compound; space group; method; result
Nd₆TeO₁₂; R3̄; ML-r2SCAN; electronic permittivity 4.04
Mg₆Se₅S; P31m; ML-r2SCAN; electronic permittivity by r2SCAN 4.17
Cd₂As₂O₇; C2/m; ML-r2SCAN; electronic permittivity 3.44
CsCu2NbO4; I4/mcm; ML-r2SCAN; electronic permittivity 3.59
Zn₄OS₃; P4̄3m; ML-HSE06; electronic permittivity 4.97
SnZrMgO₄; P1̄; ML-r2SCAN and r2SCAN+rVV10; electronic permittivity 4.71
PtFeSr₂Se₄; P4̄2₁m; ML-r2SCAN+U and HSE06; electronic permittivity 7.94
Cr4SeS5; C2; ML-HSE06; electronic permittivity 9.7
CuK₂GeO₄; P1̄; ML-HSE06, on the structure from r2SCAN; electronic permittivity 2.85
In₂BiS₄; Pm; ML-HSEsol; electronic permittivity 7.37
Al₂CuCsTe₄; Ama2; ML-r2SCAN; electronic permittivity by r2SCAN 5.93
NaAu(CO₃)(OH)₂; Imma; ML-HSE06; electronic permittivity 2.89